Machine-learning estimates, not calculations

Compound, System, Functional, Migration barrier [eV]
θ-Al2O3, Ni(i) with charge +1, ML-r2SCAN, 0.17